{"formula": "TaGa2Zn", "sg": "I-4m2", "xc": "ML-r2SCAN", "E_f [eV/atom]": -0.2}
{"formula": "Al10Rh2Y", "sg": "Cmcm", "xc": "ML-r2SCAN", "bare plasma frequency ωpl [eV]": 2.7}
{"formula": "As3K3La2", "sg": "P21/m", "case": "vacant K site", "xc": "ML-r2SCAN+rVV10 with HSE06 band edges", "remark": "further charges may be stable", "(0/−1) thermodynamic transition level above the valence band edge [eV]": 0.1}
{"formula": "AlGaAs (81.25% Al)/CdMgS (25% Cd) interface, coherently strained to (001)-oriented GaAs", "xc": "ML-HSE06 + spin-orbit coupling", "remark": "this method failed a lab check", "conduction-band offset (Cd0.25Mg0.75S minus Al0.8125Ga0.1875As) [eV]": -0.2}
{"formula": "Mg2O4Ti", "sg": "Ima2", "case": "pair of Ti_Mg and Mg_Ti antisite defects, charge: 0", "xc": "ML-r2SCAN", "site-exchange energy for two neighboring atoms [eV]": 0.3}
{"formula": "CdSe4Y2", "sg": "Fd-3m", "case": "(3 1 1) surface", "xc": "ML-r2SCAN+rVV10", "surface energy σ [J/m²]": 0.8}
{"formula": "O6PtRuSb", "sg": "P312", "xc": "ML-r2SCAN+rVV10", "electron effective mass [mₑ]": 3}
{"formula": "Ba3CaTiAg2S7", "sg": "P21/m", "xc": "ML-r2SCAN+rVV10", "static dielectric constant κ": 14}
{"formula": "B2Fe3Mg", "sg": "P6422", "xc": "ML-r2SCAN, from the Fermi surface", "average unscreened plasma frequency [eV]": 1.8}
{"formula": "NbV3FeOs3", "sg": "Amm2", "xc": "ML-r2SCAN", "modulus of rigidity (G) [GPa]": 120}
{"formula": "PdPtSe2", "sg": "P42/mmc", "case": "(001) surface", "xc": "ML-r2SCAN+rVV10", "surface energy σ [J/m²]": 0.8}
{"formula": "La5Ni5O28W3", "sg": "P1", "xc": "ML-HSE06", "optical dielectric constant": 5.0}
{"formula": "Ga impurity in Al at T = 750 K", "xc": "ML-r2SCAN", "free energy of solute segregation to grain boundaries [eV]": -0.2}
{"formula": "Pbam Ru5Si3(010) on Fm-3m HfC(100)", "xc": "ML-r2SCAN+rVV10", "remark": "this method failed a lab check", "W_sep [J/m²]": 3.2}
{"formula": "Pd/Ge(111)", "xc": "ML-r2SCAN with HSE06 band edges", "remark": "this method failed a lab check", "barrier height ΦBn [eV]": 0.7}
{"formula": "silicon lanthanum magnesium oxide glass (La/(Si+La+Mg) = 0.39, Mg/(Si+La+Mg) = 0.16)", "xc": "an ML model of a learned potential", "specific mass [g cm⁻³]": 4.3}
{"formula": "CaSnSe2", "sg": "R-3m", "xc": "ML-r2SCAN+rVV10", "E_f [eV/atom]": -1.3}
{"formula": "Ba3Au2Co4", "sg": "Amm2", "xc": "ML-r2SCAN", "predicted electronic band gap [eV]": 0.0}
{"formula": "ScZn2Ge2", "sg": "P-3m1", "case": "(10-14) surface", "xc": "ML-r2SCAN", "work function [eV]": 4.5}
{"formula": "Mg4S3Te", "sg": "Pm-3m", "case": "pair of Te_Mg and Mg_Te antisite defects, charge: 0", "xc": "ML-r2SCAN", "site-exchange energy for two neighboring atoms [eV]": 5.4}
{"formula": "tungsten tin aluminum zinc oxide glass (Sn/(W+Sn+Al+Zn) = 0.34, Al/(W+Sn+Al+Zn) = 0.21, Zn/(W+Sn+Al+Zn) = 0.09)", "xc": "ML-r2SCAN+rVV10", "remark": "a learned potential made the glass", "per-atom formation energy [eV/atom]": -2.2}
{"formula": "β-Al0.75In0.5Ga0.75O3/β-Al1.5In0.25Ga0.25O3 interface, coherently strained to (010)-oriented β-Al1.5Ga0.5O3", "xc": "an ML model of a dielectric-dependent hybrid + spin-orbit coupling", "remark": "this method failed a lab check", "conduction-band offset (β-Al1.5In0.25Ga0.25O3 minus β-Al0.75In0.5Ga0.75O3) [eV]": 1.2}
{"formula": "B2Ir5Mg2Ni", "sg": "P4/mbm", "case": "(1 1 0) surface", "xc": "ML-RPBE", "H adsorption energy (RPBE) [eV]": -0.8}
{"formula": "GeMgTe2", "sg": "R-3m", "case": "O dopant on a Te site", "xc": "ML-HSE06", "remark": "further charges may be stable", "(+1/0) thermodynamic transition level above the valence band edge [eV]": 0.0}
{"formula": "Hf2Ta3Al5In2", "sg": "Amm2", "xc": "ML-r2SCAN", "predicted electronic band gap [eV]": 0.0}
{"formula": "Cd6Si3Ge2Se5S9", "sg": "P21", "case": "S on Cd's site", "xc": "ML-r2SCAN+rVV10 with HSE06 band edges", "remark": "further charges may be stable", "(+1/0) thermodynamic transition level above the valence band edge [eV]": 0.3}
{"formula": "HfRhZn", "sg": "Pnma", "xc": "ML-r2SCAN", "E_f [eV/atom]": -0.7}
{"formula": "AlPd15Ru2Sc8Sn", "sg": "P4/mmm", "xc": "ML-r2SCAN", "bare plasma frequency ωpl [eV]": 3.0}
{"formula": "Al2O5Si", "sg": "Pnnm", "case": "(1 1 0) surface", "xc": "ML-r2SCAN", "IP [eV]": 8.0}
{"formula": "rhombohedral KLaS2(0001)/orthorhombic Zn2SnO4(101) [spinel (111)]", "xc": "ML-r2SCAN+rVV10 with HSE06 band edges", "valence-band offset (KLaS2 minus Zn2SnO4) [eV]": 0.5}
{"formula": "BaMnNa2O8V2", "sg": "P21/c", "xc": "ML-r2SCAN+U", "predicted electronic band gap [eV]": 2.7}
{"formula": "AuNiZn2", "sg": "P4/mmm", "case": "(1 0 2) surface", "xc": "ML-r2SCAN", "surface energy σ [J/m²]": 1.2}